Crystal	Space group	System	Method	Energy of formation [eV]
BOI	Pnma	neutral I vacancy, I-rich	ML-r²SCAN	2.91